These calculated values have been blurred a little, so none is exact

We ran approximate HSE06 on a complex of a calcium vacancy and the fluorine vacancy in α-CaF2 and found that its energy gain upon v_Ca(-1) + v_F(+1) → v_Ca–v_F(0) is 1.82 eV.